A machine-learned model estimated all of the following values to approximate the stated functional; they are not calculations or measurements. Some random noise has been added.

Question: For a pair made of a substitutional Cl atom and a substitutional Na atom (Cl_{Ge}–Na_{Ge}) in α-Ge, what is the binding energy of the complex (> 0 is attractive) for neutral defects in ML-predicted HSE06? Answer: 3.1 eV.
This section concerns one chlorine atom in an interstitial position at the junction of Ir2Si and Si(110) (remark: an idealized interface), whose interface segregation energy (referenced to the dopant inside the semiconductor, negative if the best interface site attracts it) in ML-predicted r2SCAN is -2.5 eV.
Estimated work of separation after relaxation for Au(001)/rutile-structured GeO2(100) with carbon at an areal density of 2.6 nm^-2 between film and substrate (remark: this method failed a lab check: a work of adhesion's change between two substrates) (ML-predicted r2SCAN+rVV10): 0.42 J/m^2.
Using ML-predicted r2SCAN, we find that the segregation energy (minimum dopant energy over interface sites minus its energy within the semiconductor) for substitutional zinc where HfMo2 meets Si(110) (remark: an idealized interface) is -2.0 eV.
Turning to the chlorine interstitial at the ScGe/Si(110) interface (remark: an idealized interface), the ML-predicted r2SCAN segregation energy (dopant energy at the best interface site minus that inside the semiconductor) amounts to -3.1 eV.
Within ML-predicted r2SCAN, the segregation energy per dopant atom for the gold interstitial at the buried interface of PdGa-covered Si(111) (remark: an idealized interface) comes to -2.02 eV.
This section concerns zinc at an interstitial site trapped by a cluster of three Si substituted next to a vacancy in diamond-cubic Ge (Fd-3m) (remark: all defects neutral), whose stepwise interstitial binding energy in ML-predicted HSE06 is 4.7 eV.
For C on F's site next to S on F's site in CaF2 (Fm-3m), the binding energy for neutral defects (positive = bound) at the ML-predicted HSE06 level of theory is about 3.77 eV.
For sulfur at an interstitial site at the boundary between SiGe(110) and a film of Pt2Si (remark: an idealized interface), the ML-predicted r2SCAN minimum segregation energy (interface minus semiconductor interior, at the most favourable site) is -1.8 eV.
